Estimated by a model fitted to DFT

According to ML-HSE06, a nearest-neighbor pair of a Hf atom occupying a Cu site and Cl replacing an O atom in cuprite Cu2O has a defect-pair binding energy for Cl_O(-1) + Hf_Cu(+1) → Cl_O–Hf_Cu(0) of 0.83 eV. According to ML-HSE06, the P-on-O substitution and Ga substituting for Mg side by side in MgO (space group Fm-3m) has a binding energy, neutral complex from neutral partners of 4.46 eV. At the estimated HSE06 level, Ti on Si's site next to interstitial K in 4H-SiC shows a binding energy (positive if they attract) (Ti_Si(-1) + K_i(+1) → Ti_Si–K_i(0)) of 0.96 eV. According to ML-HSE06, the O_F-C_i pair in fluorite CaF2 has a reaction energy gain for O_F(0) + C_i(+3) → O_F–C_i(+3) of 3.28 eV. According to surrogate r2SCAN, B on Ru moving with a neighbouring V_Ru in Ru (space group P63/mmc) (hcp) has a long-range migration barrier of 1.69 eV. At the ML-HSE06 level, the Ag_Si-Ag_Si pair in diamond cubic Si (space group Fd-3m) (remark: shallow levels aren't counted) shows a transition level above valence band (-1/-2) of 1.05 eV. At the estimated HSE06 level, the Mg_Ga-Mn_i pair in wurtzite GaN (remark: shallow levels aren't counted) shows a location of ε(+2/+1) above the valence band edge of 1.25 eV. According to estimated r2SCAN, Co(i)(+2) in hexagonal La2O3 has an activation energy for migration of 0.92 eV. According to surrogate HSE06, a complex of the Ga-on-C substitution and a vacancy left by a missing C atom at nearest-neighbour separation in cubic diamond (C) has an equilibrium binding energy at the valence band's top of 7.11 eV. According to surrogate r2SCAN, Ge in interstitial configuration [+2] in SnO (tetragonal) has a rate-limiting migration barrier of 0.88 eV. According to surrogate HSE06, an extra K atom between lattice sites adjacent to substitutional F on the O site in corundum (Al2O3) has a complex binding energy, F_O(+1) + K_i(+1) → F_O–K_i(+2) of -0.34 eV. At the surrogate HSE06 level, the Co_i defect as a nearest neighbour of Ba occupying one Al site in wurtzite AlN shows a binding energy for E_F pinned at the valence band's top of -0.15 eV. At the surrogate HSE06 level, La occupying one Cd site as a nearest neighbour of one Cr atom in an interstitial position in zinc-blende CdTe (space group F-43m) (remark: shallow levels aren't counted) shows a +3/+2 level, VBM-referenced of 0.06 eV. At the ML-HSE06 level, a nearest-neighbor pair of a N_i interstitial and an extra, interstitial Cu atom in baddeleyite-type HfO2 (remark: shallow levels aren't counted) shows an energy of the +5/+4 transition above the valence band top of 0.53 eV. According to surrogate HSE06, boron on the indium site next to a V_In vacancy in zinc-blende InP has a binding energy of the -3 complex of 0.05 eV. At the surrogate r2SCAN level, C hopping via vacancies in AlAs (space group F-43m) (zinc-blende, on Al's site, paired with a vacancy of Al, charge -2) shows a rate-limiting migration barrier of 2.78 eV.